We used a machine-learned model to estimate what the named method would give for every value below; these are not calculations or measurements. Some random noise has been added.

Going by surrogate HSE06, the pair binding strength (energy by which the neutral pair lies below its separate neutral constituents) for the Ni interstitial and Sb occupying one Si site side by side in SiGe, ordered as zinc blende (the real alloy is random) should be about 0.1 eV.
For reference, the surrogate HSE06 pair stabilization energy (energy saved by combining two neutral defects into a neutral complex) for the Li_i defect immediately neighbouring the Li_Ge substitutional defect in Ge is 1.33 eV.
In the surrogate HSE06 description of interstitial Cl bound to a monovacancy with one In substituted in its first shell in Si (Fd-3m), the interstitial detachment energy (cost of moving the added interstitial far from the cluster, all species neutral) is about 3.4 eV.
For substitutional La on the Si site next to interstitial Mn in silicon, the neutral complex binding energy expected from surrogate HSE06 is about 2.3 eV.
For an interstitial S atom as a nearest neighbour of Sr occupying one Si site in SiGe, ordered as zinc blende (the real alloy is random), the surrogate HSE06 neutral-pair binding energy (positive when the pair is more stable than its separate neutral parts) is 2.07 eV.
Our surrogate HSE06 estimate of the sequential binding energy (energy with which the preformed neutral cluster holds one further neutral interstitial) for Si containing an interstitial Ti atom attached to a dopant-vacancy complex of composition Bi4V is about 0.60 eV.
Using surrogate HSE06, we find that the capture energy (drop in energy on adding one neutral interstitial to the neutral cluster) for the defect in silicon made by adding a single Ti interstitial to the vacancy-centred Mg3V cluster is 2.4 eV.
[surrogate HSE06] The pair binding energy (neutral charge states, negative if unbound) for the 1NN complex of substitutional Re on the Ge site with the Ba-on-Si substitution in SiGe, ordered as zinc blende (the real alloy is random) is about 1.70 eV.
The entry for a vacancy decorated with two Te and one C on adjacent substitutional sites in germanium records the surrogate HSE06 total neutral-cluster binding energy as about 5.4 eV.
Using surrogate HSE06, we find that the stepwise interstitial binding energy for the Na interstitial bound to a vacancy whose nearest neighbours include one Zn in silicon (remark: all defects neutral) is 2.9 eV.
Estimated neutral-interstitial binding energy for the C interstitial attached to a vacancy decorated with one C on adjacent substitutional sites in Si (Fd-3m) (surrogate HSE06): 4.9 eV.
The short answer is that the surrogate HSE06 pairwise binding energy for the 1NN complex of S at a site normally held by Si with Li substituting for Si in SiGe (F-43m) (remark: all defects neutral) is about 1.7 eV.
The surrogate HSE06 prediction for the pair binding energy (neutral charge states, negative if unbound) of germanium containing the B interstitial and one Cl atom in place of a host Ge atom as nearest neighbours is 3.5 eV.
In surrogate HSE06, the interstitial trapping energy (energy before capture minus energy after, neutral charge states throughout) associated with an interstitial O atom bound to a cluster of four Mg substituted next to a vacancy in silicon is 3.86 eV.
For the pair binding energy (energy of the isolated neutral defects minus that of the neutral pair) for the C_i defect paired with the P_Si substitutional defect at nearest-neighbour distance in SiGe, ordered as zinc blende (the real alloy is random), the surrogate HSE06 value is about 1.1 eV.
